Estimated by a model fitted to DFT

- ordered Hf0.5Zr0.5O2 [Pc], vacancy-vacancy pair (Va_Hf–Va_Hf), an ordered alloy: ML-estimated DFT-HSE06 (remark: shallow levels aren't counted) (4-/6-) CTL above the VBM 2.48 eV
- wurtzite aluminum nitride, manganese-zirconium pair (Mn_Al–Zr_Al): ML-estimated DFT-HSE06 (remark: shallow levels aren't counted) (2+/1+) CTL above the VBM 0.77 eV
- HfO2 [Pca21], Se on O's site next to W on Hf's site: ML-estimated DFT-HSE06 (remark: shallow levels aren't counted) (3-/4-) CTL above the VBM 5.43 eV
- m-zirconia, carbon-phosphorus pair (C_O–P_Zr): ML-DFT-HSE06 (remark: shallow levels aren't counted) (5+/3+) CTL above the VBM 2.43 eV
- 4H-SiC [P63mc], Cl on C's site next to In on Si's site: surrogate DFT-HSE06 (remark: shallow levels aren't counted) (0/1-) CTL above the VBM 2.9 eV
- sapphire (alumina), iron-zirconium pair (Fe_Al–Zr_Al): surrogate DFT-HSE06 (remark: shallow levels aren't counted) (1+/0) CTL above the VBM 3.43 eV